Machine-learning estimates, not calculations

ceria (CeO2), one K atom in an interstitial position with the Mg_Ce substitutional defect as its nearest neighbour by surrogate HSE06 → binding energy of the pair in charge state 0 0.92 eV
HfZrO4 (Pc), Sc_Hf-V_Hf pair, an ordered alloy by ML-predicted HSE06 → binding energy of the pair in charge state 0 0.74 eV